Estimates for ideal, clean interfaces

When a CuAu (101)/LaGaO3 (100) stack is calculated with estimated r2SCAN+rVV10 (remark: this method failed a lab check: a work of adhesion's change between two substrates), the work of separation is 1 J m⁻².

When Mo3Ge (100) on a RuP2 (010) substrate is calculated with estimated r2SCAN+rVV10 (remark: this method failed a lab check: work of separation), the work of separation is 3.4 J m⁻².

When LaCu2 (10-11) on a ZrGe (001) substrate is calculated with estimated r2SCAN+rVV10, the work of separation is 2.1 J m⁻².

When WC (10-10) on a La2Si2O7 (100) substrate is calculated with estimated r2SCAN+rVV10 (remark: this method failed a lab check: work of separation), the work of separation is 0.7 J m⁻².

When Ti2AlC (0001) on a Cs2PtCl6 (111) substrate is calculated with estimated r2SCAN+rVV10 (remark: this method failed a lab check: work of separation), the work of separation is 1.9 J m⁻².

We ran estimated r2SCAN+rVV10 on a CuPd (110)/BaO (110) stack (remark: this method failed a lab check: a work of adhesion's change between two substrates) and found that its work of separation is 1.4 J m⁻².

We ran estimated r2SCAN+rVV10 on BaZrN2 (001) on a CoAl2O4 (100) substrate and found that its work of separation is 1.9 J m⁻².

When Sn (100) on a HgPo (110) substrate is calculated with estimated r2SCAN+rVV10, the work of separation is 1 J m⁻².

We ran estimated r2SCAN+rVV10 on RbCaF3 (100) on a P (010) substrate and found that its work of separation is 0.4 J m⁻².

We ran estimated r2SCAN+rVV10 on β-W (110) on a NbPd3 (112) substrate and found that its work of separation is 4.6 J m⁻².

When Ti2Se (010) on a SrMg (100) substrate is calculated with estimated r2SCAN+rVV10, the work of separation is 1.8 J m⁻².

When Mg4Nb2O9 (0001) on a Mg2Si (111) substrate is calculated with estimated r2SCAN+rVV10, the work of separation is 1.1 J m⁻².